Surrogate-model predictions

Fe substituting for Zn adjacent to S on the Se sublattice in zinc-blende ZnSe was studied in ML-HSE06, where its binding energy (positive if they attract) (between neutral defects) equals 0.17 eV. Within surrogate HSE06, the Ga_Al-Li_i complex in α-Al2O3 (remark: shallow levels aren't counted) is found to have a charge transition level (+1/-1) below the conduction band minimum of 1.47 eV.